# Predictions of a model fitted to DFT for possibly hypothetical materials

Calculations on a Zr atom occupying an Er lattice site in Er2Ti2O5Se2 in I4/mmm, no. 139 with ML-r²SCAN with HSE06 band edges (remark: further charges may be stable; 4f levels left out) yield a (0/-1) acceptor level above the valence band of 1.8 eV.
Calculations on a Nb atom occupying a Ti lattice site in Sr2TiO4 in P2_1/c, no. 14 with ML-DD-RSH-CAM (remark: further charges may be stable) yield a (0/-1) acceptor level above the valence band of 6.2 eV.
Calculations on a native F interstitial in Ca(InF4)2 in C2/m, no. 12 with ML-r²SCAN with HSE06 band edges (remark: further charges may be stable) yield a (0/-1) acceptor level above the valence band of 2.3 eV.
Calculations on Ga on Zn's site in Zn3Te2Se in Cc with ML-r²SCAN+rVV10 with HSE06 band edges (remark: further charges may be stable) yield a (0/-1) acceptor level above the valence band of 1.9 eV.
With ML-r²SCAN with HSE06 band edges, we obtain for a vacant F site in CH2O2F2 in C2/c, no. 15 (remark: further charges may be stable) a (0/-1) acceptor level above the valence band of 6.2 eV.
Calculations on a N atom occupying an As lattice site in Al4SbAs3 in P-43m, no. 215 with ML-r²SCAN+rVV10 with HSE06 band edges (remark: further charges may be stable) yield a (0/-1) acceptor level above the valence band of 1.4 eV.
Calculations on Be vacancy in BeGe2P2 in P2 with ML-HSE06 (remark: further charges may be stable) yield a (0/-1) acceptor level above the valence band of 0.2 eV.
Calculations on an As atom occupying a S lattice site in NbS4 in C2/c, no. 15 with ML-DD-RSH-CAM (remark: further charges may be stable) yield a (0/-1) acceptor level above the valence band of 0.9 eV.
Calculations on Al on Si's site in BaSi6ON8 in Imm2 with ML-r²SCAN with HSE06 band edges (remark: further charges may be stable) yield a (0/-1) acceptor level above the valence band of 1.0 eV.
Calculations on a vanadium atom occupying a Sc lattice site in ScTaO4 in Pnc2, no. 30 with ML-r²SCAN with HSE06 band edges (remark: further charges may be stable) yield a (0/-1) acceptor level above the valence band of 4.3 eV.
With ML-HSE06, we obtain for a native Ti interstitial in Sr2ZrTiGe2O10 in C2/c, no. 15 (remark: further charges may be stable) a (0/-1) acceptor level above the valence band of 4.4 eV.
Calculations on a H interstitial defect in Sr2SmSbO6 in P2_1/c, no. 14 with ML-HSE06 (remark: further charges may be stable; 4f levels left out) yield a (0/-1) acceptor level above the valence band of 4.2 eV.
Calculations on a Nb atom occupying a Zr lattice site in Lu2ZrO5 in Cmcm, no. 63 with ML-r²SCAN with HSE06 band edges (remark: further charges may be stable) yield a (0/-1) acceptor level above the valence band of 4.9 eV.
With ML-r²SCAN with HSE06 band edges, we obtain for a Ca antisite on the N site in CaSnN2 in Pna2_1, no. 33 (remark: further charges may be stable) a (0/-1) acceptor level above the valence band of 2.2 eV.
With ML-HSE06, we obtain for a vanadium atom occupying a Ni lattice site in lapieite (CuNiSbS3) (remark: further charges may be stable) a (0/-1) acceptor level above the valence band of 1.2 eV.
With ML-HSE06, we obtain for O on P's site in KMg2PTe in P31m (remark: further charges may be stable) a (0/-1) acceptor level above the valence band of 2.2 eV.
With ML-HSE06, we obtain for a Mn atom occupying a Zr lattice site in Hf3ZrO8 in P1, no. 1 (remark: further charges may be stable) a (0/-1) acceptor level above the valence band of 1.8 eV.
With ML-HSE06, we obtain for a native N interstitial in Ca5In3Ga5As6N6 in P-1, no. 2 (remark: further charges may be stable) a (0/-1) acceptor level above the valence band of 0.5 eV.
Calculations on Cr on Mg's site in MgZnS2 in Pmc21 with ML-r²SCAN with HSE06 band edges (remark: further charges may be stable) yield a (0/-1) acceptor level above the valence band of 3.2 eV.
Calculations on Be on Ga's site in ScGa7N8 in Cm with ML-r²SCAN with HSE06 band edges (remark: further charges may be stable) yield a (0/-1) acceptor level above the valence band of 0.6 eV.
Calculations on a vacant Ge site in AlGeAs in Amm2, no. 38 with ML-r²SCAN with HSE06 band edges (remark: further charges may be stable) yield a (0/-1) acceptor level above the valence band of 0.6 eV.
With ML-r²SCAN+rVV10 with HSE06 band edges, we obtain for a Sb atom occupying a S lattice site in Ba5Se4S in Immm, no. 71 (remark: further charges may be stable) a (0/-1) acceptor level above the valence band of 1.5 eV.
With ML-r²SCAN with HSE06 band edges, we obtain for a N atom occupying a P lattice site in RuP4 in P-1, no. 2 (remark: further charges may be stable) a (0/-1) acceptor level above the valence band of 1.6 eV.
With ML-HSE06, we obtain for a Pd atom occupying a Ga lattice site in GaAl2N3 in Cc, no. 9 (remark: further charges may be stable) a (0/-1) acceptor level above the valence band of 2.4 eV.